Co₃TiP₄O₁₆ (space group #2) | ML-r2SCAN+U and PBEsol+U | low-frequency dielectric constant: 13.2
Hg₄AlY₃O₁₆ (space group #63) | ML-r2SCAN+U and HSE06 | low-frequency dielectric constant: 12.6
Ca₄SeS₃ (space group #12) | ML-r2SCAN and r2SCAN+rVV10 | low-frequency dielectric constant: 10.7
Ta₄Ti₄Ba₃O₂₁ (space group #15) | ML-DFT-r2SCAN | low-frequency dielectric constant: 57.5